Estimated by a model fitted to DFT

Formula & Theory & Remark & W$_{sep}$ [J/m^2] \\
\hline
Fd-3m HfMo2(110) on P4/mmm FePt(001) & ML-estimated r²SCAN+rVV10 & - & 4.8 \\
film of tetragonal Hf$_2$Si(001) on trigonal AgScSe$_2$(10$\bar{1}$0) & ML-estimated r²SCAN+rVV10 & this method failed a lab check: work of separation & 2.66 \\